Estimated by a model fitted to DFT

Compound & Symmetry & Case & Method & Remark & Result \\
\hline
cuprite Cu2O & - & Cr interstitial carrying total charge 0 & ML-HSE06 & - & long-range migration barrier 0.73 eV \\
cubic ZnS & - & nearest-neighbor pair of substitutional Re on the Zn sublattice and Ga on the Zn site & ML-predicted HSE06 & - & energy released by the reaction Ga_Zn(+1) + Re_Zn(0) → Ga_Zn–Re_Zn(+1) 0.15 eV \\
quartz-type GeO2 & - & P_i^+3 & surrogate HSE06 & - & kinetic barrier to long-range diffusion 1.65 eV \\
Ga2O3 & C2/m & interstitial N diffusion, β-phase, charge -3 & ML-r2SCAN & - & migration energy 1.52 eV \\
HfZrO4 & Pc & one Cr atom in an interstitial position directly beside Ti occupying one Zr site, an ordered alloy & ML-HSE06 & shallow levels aren't counted & ε(+4/+3) measured down from the conduction band edge 4.15 eV \\
zinc-blende ZnTe & - & interstitial Pt atoms with charge 0 & ML-predicted HSE06 & - & migration energy 0.65 eV \\
wurtzite GaN & P63mc & nearest-neighbor pair of a missing Ga atom and Si in place of one N atom & surrogate HSE06 & - & stabilization energy of the pair in Si_N(+1) + v_Ga(+1) → Si_N–v_Ga(+2) 6.1 eV \\
CaF2 & Fm-3m & Cu on Ca's site next to interstitial C & ML-estimated HSE06 & shallow levels aren't counted & +3/+1 level, VBM-referenced 2.95 eV \\